Estimated by a model fitted to DFT

cubic CrN(100) covered by rhombohedral GeTe(112̄0) by estimated r2SCAN+rVV10 => work of separation 0.88 J/m²
orthorhombic ScAlN₂(100) [wurtzite (11-20)] covered by tetragonal In(101) by estimated r2SCAN+rVV10 (remark: this method failed a lab check: work of separation) => work of separation 1.22 J/m²
Im-3m Fe(110) on Fd-3m Si(110) by estimated r2SCAN+rVV10 (remark: this method failed a lab check: work of separation) => work of separation 3.74 J/m²
orthorhombic TlF(100) covered by orthorhombic SrSi₆N₈(010) by estimated r2SCAN+rVV10 => work of separation 0.37 J/m²
hexagonal ZrNi₃(101̄0) covered by orthorhombic Cu₃Al(021) by estimated r2SCAN+rVV10 => work of separation 4.18 J/m²
Pm-3m SmRh(111) on Pm-3m BaZrO3(100) by estimated r2SCAN+rVV10 (remark: this method failed a lab check: work of separation) => work of separation 2.12 J/m²
orthorhombic W₂C(010) covered by orthorhombic Cu₃Al(100) by estimated r2SCAN+rVV10 => work of separation 4 J/m²
Fm-3m Co2MnSi(111) on P63/mcm Hf5Si3(0001) by estimated r2SCAN+rVV10 => work of separation 4.29 J/m²
tetragonal SnF₄(001) covered by orthorhombic Ru₅Si₃(100) by estimated r2SCAN+rVV10 (remark: this method failed a lab check: work of separation) => work of separation 0.97 J/m²
tetragonal Nb₅Si₃(101) covered by hexagonal Zr₂InN(0001) by estimated r2SCAN+rVV10 => work of separation 3.86 J/m²
P4/mmm MnPd(110) on Cc Cu2GeSe3(010) by estimated r2SCAN+rVV10 (remark: this method failed a lab check: work of separation) => work of separation 1.81 J/m²
Pm-3m ScAl3(111) on Pm-3m YPd3(100) by estimated r2SCAN+rVV10 => work of separation 3.74 J/m²
Fm-3m Al(100) on Pm-3m Ti3AlN(100) by estimated r2SCAN+rVV10 => work of separation 3.08 J/m²
P4/mmm CoPt(001) on Fd-3m Ge(110) by estimated r2SCAN+rVV10 (remark: this method failed a lab check: work of separation) => work of separation 3.53 J/m²
tetragonal W₅Si₃(110) covered by tetragonal W₂B(211) by estimated r2SCAN+rVV10 => work of separation 5.21 J/m²
tetragonal BaNb₇O₉(001) covered by cubic TbHg(100) by estimated r2SCAN+rVV10 => work of separation 2.19 J/m²
orthorhombic LiB₃O₅(100) covered by rhombohedral CaCN₂(011̄2) by estimated r2SCAN+rVV10 => work of separation 1.07 J/m²
monoclinic MoO₂(100) covered by cubic PrMg(110) by estimated r2SCAN+rVV10 => work of separation 2.82 J/m²
cubic Xe(111) covered by orthorhombic Y₄C₅(110) by estimated r2SCAN+rVV10 (remark: this method failed a lab check: work of separation) => work of separation 0.23 J/m²
P63/mmc NiAs(10-10) on P3121 Te(10-10) by estimated r2SCAN+rVV10 (remark: this method failed a lab check: work of separation) => work of separation 0.46 J/m²
hexagonal Zr(101̄0) covered by hexagonal ThIr₅(101̄0) by estimated r2SCAN+rVV10 => work of separation 6 J/m²
Cu₃Au(111) on MgGa₂O₄(001) (spinel type) by estimated r2SCAN+rVV10 (remark: this method failed a lab check: a work of adhesion's change between two substrates) => work of separation 0.82 J/m²
P6/mmm TaB2(0001) on Cmc21 Ge2ON2(010) by estimated r2SCAN+rVV10 (remark: this method failed a lab check: work of separation) => work of separation 3.84 J/m²
rhombohedral B(011̄2) covered by tetragonal TiAl(101) by estimated r2SCAN+rVV10 (remark: this method failed a lab check: work of separation) => work of separation 3.94 J/m²